ML-r2SCAN+rVV10 with HSE06 band edges gives Fd-3m ZnGa2O4(111) on R-3m Sb2Te3(0001) an Ev(film) - Ev(substrate) of -1.6 eV.
ML-HSE06 with spin–orbit coupling predicts that the InP/In0.125Ga0.875P0.875Sb0.125 heterojunction on GaAs(110) (remark: this method failed a lab check) has an Ev(first layer) - Ev(second layer) of -0.1 eV.
ML-r2SCAN with HSE06's shift predicts that amorphous Ge0.81Zr0.19Ox (remark: a learned potential made the glass; this method failed a lab check) has an estimated Tauc band gap of 5.0 eV.
ML-r2SCAN gives KZrNbO5 [Cmme] a low-frequency dielectric constant of 17.
an ML model of a dielectric-dependent hybrid with spin–orbit coupling predicts that the KxAg1−xNbO3 (x = 0.5)/NaTaxSb1−xO3 (x = 0.5) heterojunction on BiAl0.75Ga0.25O3(001) (remark: this method failed a lab check) has an Ec(second layer) - Ec(first layer) of 1.7 eV.
ML-r2SCAN+rVV10 predicts that Fm-3m YH2(111) on I4/mmm Sm2O2Te(102) (remark: this method failed a lab check) has an ideal work of separation (W_sep) of 0.9 J/m^2.
ML-HSE06 predicts that the (01-13) facet of LaCuTeSe [P3m1] (from the bulk band edges) has an ionisation energy of 5.0 eV.
ML-r2SCAN predicts that the (0001) facet of CaSnGe [P-3m1] has a surface energy per unit area of 0.7 J/m^2.
ML-r2SCAN predicts that Mg2Mn2CoGe2Pt [Pm] has a modulus of rigidity of 51 GPa.
ML-r2SCAN gives MgNiP [R-3m] a heat of formation of -0.6 eV/atom.
ML-r2SCAN+rVV10 gives Na2La2CeSe6 [Cmm2] a heat of formation of -1.9 eV/atom.
ML-r2SCAN+rVV10 with HSE06 band edges predicts that a Tl(0001) coating on YF3(010) has a φBn of 3.1 eV.
ML-r2SCAN gives a neutral vacancy on the tin sublattice in Sn4WSiO9 [I-4] (tin-rich environment) a defect formation enthalpy ΔHf of 3.0 eV.
ML-HSE06 predicts that HfZnAsN [Pmmn] has an estimated energy gap of 0.8 eV.
ML-r2SCAN predicts that Bi2GeO4(TeO3)2 [C2/c] has an electronic part of the relative permittivity at the r²SCAN level of 4.9.
ML-r2SCAN+rVV10 predicts that Cu2ZnGeTe4(001) (I-4) with an YNiSb(100) (F-43m) overlayer (remark: this method failed a lab check) has an ideal work of separation (W_sep) of 1.8 J/m^2.
ML-r2SCAN+rVV10 and HSE06 gives C20H5F5 [P-1] a low-frequency dielectric constant of 3.8.
ML-r2SCAN gives ordered Sr3Mg1.5Zn0.5 [P2_1/m] a bulk modulus K of 18 GPa.
ML-r2SCAN+rVV10 gives a neutral O vacancy in Ni2InSbO6 [R3] (O-rich) a defect formation enthalpy ΔHf of 3.9 eV.
ML-r2SCAN predicts that the (102) facet of TiPd6Au [P4/mmm] has a surface energy per unit area of 1.7 J/m^2.
ML-r2SCAN+rVV10 gives CH3N5 [P2_12_12_1] a modulus of rigidity of 8 GPa.
ML-HSE06 gives magnesium on the gallium site in Rb2LiGaSeS3 [P-1] (remark: further charges may be stable) a transition level ε(+1/0) measured from the VBM of 0.5 eV.
ML-HSE06 with spin–orbit coupling predicts that the GaN/In0.0625Al0.4375Ga0.5N heterojunction on ZnO(0001) (remark: this method failed a lab check) has an Ec(second layer) - Ec(first layer) of 0.3 eV.
ML-r2SCAN with HSE06's shift gives amorphous Zr52Bi29Mo19 oxide (remark: a learned potential made the glass; this method failed a lab check) an estimated Tauc band gap of 3.7 eV.
ML-r2SCAN+rVV10 gives amorphous B0.32Ga0.25Ge0.22Zn0.21O1.5 (remark: a learned potential made the glass) a ΔE_form of -2.0 eV/atom.
ML-r2SCAN+rVV10 gives a CuPd(110) coating on α-silicon nitride-type Si3N4(0001) (remark: this method failed a lab check) a separation work of 2.1 J/m^2.
ML-r2SCAN gives Ag3Sr2Ba2Bi3F20 [Cmmm] an estimated energy gap of 3.3 eV.
ML-HSE06 predicts that zinc on the copper site in BaCu2O2 [I4_1/amd] (remark: further charges may be stable) has a transition level ε(+1/0) measured from the VBM of 2.1 eV.
ML-r2SCAN gives Sc6Ru5Si [Cmmm] a heat of formation of -0.6 eV/atom.
ML-r2SCAN gives the (112) facet of Sc5Ag2 [Ibam] a surface energy per unit area of 1.4 J/m^2.
ML-r2SCAN+U predicts that a neutral vacancy on the vanadium sublattice in Cu3V2O8 [Cmce] (vanadium-rich environment) has a defect formation enthalpy ΔHf of 11.5 eV.
ML-r2SCAN+U and PBEsol+U gives Na2Zn2PSF10 [P4/mmm] a low-frequency dielectric constant of 8.